Properties predicted by machine learning for materials that may not exist.

1. HfRhAs [Pnma], (1 0 1) surface plane: ML-r²SCAN+rVV10 E_vac − EF 3.9 eV